The following values are all machine-learning estimates of the named functional's results, rather than calculations or measurements. Some random noise has been added.

If surrogate r2SCAN is used for the Rh(001)-on-lithium niobate-type LiNbO3(11-20) interface carrying H at 0.45 monolayer coverage (remark: not checked against measurements), the resulting relaxed separation work is about 0.6 J/m2.
For the Co(0001)/Sr-ended orthorhombic perovskite-type SrHfO3(101) interface with 5.3 N atoms per square nanometre (remark: not checked against measurements), the surrogate r2SCAN relaxed film-substrate work of separation is 1.0 J/m².
If you need the work of separation after relaxation for a film of In(101) on Al2O3(100) (β-gallia structure) with an amount of O equivalent to 1.07 ML at the interface (remark: not checked against measurements), surrogate r2SCAN gives 0.8 J/m².
When In(101) on fluorite-type CoSi2(110) with 1.10 ML of H trapped beneath the film (remark: not checked against measurements) is treated with surrogate r2SCAN, the interfacial work of separation (both surfaces relaxed, impurity retained by the one that binds it more strongly) is 0.3 J/m2.
System: a layer of Sn(100) on a substrate of antifluorite-type Li2O(111) with 9.4 atoms of H per square nanometre sandwiched between them (remark: not checked against measurements); functional: surrogate r2SCAN; work of separation (relaxed separated slabs minus the joined interface, per unit area, with the impurity on its preferred side): 0.04 J/m².
The surrogate r2SCAN+rVV10 prediction for the film-substrate work of separation (including relaxation, with the impurity remaining on the surface where it is more stable) of the Bi(0001)/Mo2C(111) (ζ-Fe2N structure) interface with 1.00 ML of F (remark: this method has passed no lab check, and failed one on pairs that react) is 0.7 J/m².
Turning to TiAl(101) bonded to Ti-ended 211 MAX-type Ti2SnC(0001) with 0.95 ML of Ti in between (remark: not checked against measurements), the surrogate r2SCAN impurity-modified work of separation amounts to about 3.9 J/m2.
The surrogate r2SCAN+rVV10 data give the work of separation (relaxed, with the impurity staying on whichever surface gives the lower energy) for Cu3Au(111)/Al-ended 211 MAX-type Ti2AlN(0001) with 1/4 ML of Mg between film and substrate (remark: this method has passed no lab check, and failed one on pairs that react) as about 2.7 J/m².
Q: What is the surrogate r2SCAN+rVV10 impurity-modified work of separation for Ni(111) in contact with ZrO2(111) (baddeleyite structure) across an interface containing an amount of F equivalent to 1/4 ML (remark: this method failed a lab check: a work of adhesion's change between two substrates)? A: 1.4 J/m2.
Surrogate r2SCAN puts the relaxed work of separation (impurity left on the energetically preferred surface) for the Cd(0001)/V-ended cubic perovskite-type SrVO3(001) interface after the addition of Cl impurities at 1.2e15 cm⁻² (remark: not checked against measurements) at 0.61 J/m².
The surrogate r2SCAN relaxed separation work (lower of the values for leaving the impurity on the film or on the substrate) for the Pt(111)/GeO2(110) (rutile structure) interface after the addition of a sheet density of 1.3e15 B atoms per cm² (remark: not checked against measurements) is about 1.1 J/m².
